Estimates, from a fitted model

For each compound: ML-estimated shear modulus [gigapascals]; ML-estimated thermal conductivity k [W/(m K)]; ML-estimated Young modulus [GPa]
Nb0.97Sc0.03 | 35.2 36.6 89
Zr2SiNi | 77 14.3 204
Ti1.7Hf0.3AlN [P63/mmc] | 117 24.4 282
ZnZrH3N3 | 41.2 3.77 106
As2Bi | 24.9 4.79 65
Co5Pt6 | 90 54 238
Dy3.3Ni2In2.7 | 38.7 14.1 103
TbPt2Ga | 46.4 19.2 131
Fe0.703Co0.247O | 52 5.1 141
SmCo0.6Si3Rh0.4 | 69 17.7 174
Tb(PdB)2 | 54 18.9 149
TaAs0.0166P0.8134 | 106 12.0 271
BeBSe | 54 26.5 128
LiBr2 [R-3m] | 7.1 0.98 18.2
Gd2PtSe2O11 | 36.1 2.74 94
F9PdRb3Zn | 21.9 1.24 57
Y2SrGa2O7 | 68 3.01 177
LiLa0.6Gd0.4O2 | 54 1.96 135
Al2Ni3Ge3O12 | 95 5.3 242
Sm2BS | 49.3 13.7 120
In2CuBr8 | 5.7 0.71 15.2
Cs3TiH7 [P4/mbm] | 8.9 1.34 22.5
Ca0.12Mn2.43Al1.98Fe0.47Si2.25Ge0.75O12 | 91 3.45 220
Pb2InSbO6 | 58 2.18 148